# Estimates from a network trained on simulations for real and hypothetical materials

compound, symmetry, functional, predicted least direct gap slope with log volume [eV]
Ba5V3O12Cl, P63/m, ML-r2SCAN, -0.78
Ba2Ni2AsP3O14, P2_1/c, ML-r2SCAN+U, -0.87
sodium iron copper oxide (NaFe7Cu4O15), P4_122, ML-r2SCAN+U, 1.35
Li2CdSiSe4, Pmn2_1, ML-r2SCAN, -3.15